Machine-learning estimates, not calculations

A pair made of a K interstitial defect and a Cl-for-N substitution in gallium nitride (GaN) was studied in ML-predicted HSE06 (remark: shallow levels aren't counted), where its (3+/+) defect level above the top of the valence band equals 2.54 eV.
Within estimated HSE06, Ga on C's site next to O on C's site in 4H-SiC (P63mc) (remark: shallow levels aren't counted) is found to have a (+/0) defect level above the top of the valence band of 2.44 eV.
A pair made of a vacant Zr site and a Ga-for-Si substitution in zirconium silicate (ZrSiO4) (I41/amd) was studied in ML-estimated HSE06 (remark: shallow levels aren't counted), where its (+/0) defect level above the top of the valence band equals 0.88 eV.
Within ML-estimated HSE06, a pair made of a Co interstitial defect and antisite Hf on the Zr sublattice in ordered Hf0.5Zr0.5O2 (Pc) (ordered alloy structure) (remark: shallow levels aren't counted) is found to have a (3+/2+) defect level above the top of the valence band of 1.52 eV.
Within estimated HSE06, B on La's site next to interstitial F in hexagonal La2O3 (P-3m1) (remark: shallow levels aren't counted) is found to have an acceptor ionization energy (0/-) of 1.15 eV.
Within ML-HSE06, a pair made of a Li-for-Al substitution and a Ge-for-Al substitution in α-aluminum oxide (remark: shallow levels aren't counted) is found to have an acceptor ionization energy (0/-) of 1.07 eV.
A pair made of a Ta-for-Zr substitution and a Nb-for-Zr substitution in monoclinic zirconium dioxide was studied in surrogate HSE06 (remark: shallow levels aren't counted), where its (2+/+) defect level above the top of the valence band equals 3.63 eV.
Within estimated HSE06, a pair made of antisite Sc on the O sublattice and a Nb-for-Sc substitution in cubic scandia (remark: shallow levels aren't counted) is found to have a (+/0) defect level above the top of the valence band of 4.14 eV.
A pair made of a Fe interstitial defect and an Ag-for-Ga substitution in beta-gallium(III) oxide (C2/m) was studied in ML-HSE06 (remark: shallow levels aren't counted), where its acceptor ionization energy (0/-) equals 3.12 eV.
Within ML-HSE06, a pair made of a Mn interstitial defect and substitutional Sb in silicon (Si) (remark: shallow levels aren't counted) is found to have a (2+/+) defect level above the top of the valence band of 0.66 eV.
A pair made of a Co interstitial defect and an Al-for-In substitution in bixbyite indium(III) oxide was studied in surrogate HSE06 (remark: shallow levels aren't counted), where its (2+/+) defect level above the top of the valence band equals 2.06 eV.
Nb on Si's site next to Y on Si's site in α-quartz SiO2 (P3221) was studied in ML-predicted HSE06 (remark: shallow levels aren't counted), where its (-/2-) defect level above the top of the valence band equals 6.82 eV.
Within estimated HSE06, a pair made of a F interstitial defect and a vacant Te site in zinc telluride (ZnTe) (remark: shallow levels aren't counted) is found to have a (+/-) defect level above the top of the valence band of 1.38 eV.
A pair made of a Ni interstitial defect and a Si-for-As substitution in gallium arsenide (GaAs) was studied in ML-HSE06 (remark: shallow levels aren't counted), where its (+/0) defect level above the top of the valence band equals 0.38 eV.
A pair made of a Na interstitial defect and a Zn-for-Ti substitution in anatase (titanium dioxide) was studied in ML-predicted HSE06 (remark: shallow levels aren't counted), where its (2+/+) defect level above the top of the valence band equals 0.62 eV.
Ca on Hf's site next to Mo on Hf's site in HfO2 (Pca21) was studied in estimated HSE06 (remark: shallow levels aren't counted), where its (5-/6-) defect level above the top of the valence band equals 5.81 eV.